# Values estimated by a neural network for known or invented materials

When Zr6CuAg (I4/mmm) is calculated with ML-DFT (r2SCAN), the imaginary part of the interband dielectric function at 3 eV is 12.9.

When tetragonal Pt3PdCd2U3Ce (#121) is calculated with ML-DFT (r2SCAN), the bulk modulus is 103 GPa.

When triclinic W2NiCuLi2F18 (#2) is calculated with ML-r²SCAN+U shifted to the HSE06 gap, the Abbe value is 59.8.

When tetragonal CoNb4As(001) (#124) is calculated with ML-DFT (r2SCAN), the direction-averaged surface stress (tensile positive) is 2.26 N/m.